Machine-learning estimates for known or invented materials (not simulated directly).

With ML-r²SCAN+rVV10, we obtain for ordered Cs0.5Rb1.5S (space group No. 115) an electron effective mass of 0.36 mₑ.
With ML-r²SCAN, we obtain for BaSrZnWO6 (space group No. 216) an electron effective mass of 1.90 mₑ.
With ML-r²SCAN+U, we obtain for InGa3Fe2Ni3O12 (space group No. 4) an electron effective mass of 10.6 mₑ.
With ML-r²SCAN, we obtain for Li2MgSnS4 (space group Pmn21) an electron effective mass of 0.46 mₑ.
Calculations on CsCu2ICl2 (space group No. 156) with ML-r²SCAN+rVV10 yield an electron effective mass of 0.36 mₑ.
Calculations on Sr4LaAsSe4 (space group No. 84) with ML-r²SCAN+rVV10 yield an electron effective mass of 0.41 mₑ.
Calculations on MgMnSe2 (space group No. 115) with ML-r²SCAN+rVV10 yield an electron effective mass of 0.80 mₑ.
With ML-r²SCAN+U, we obtain for LiV(CrO4)F (space group No. 2) an electron effective mass of 4.2 mₑ.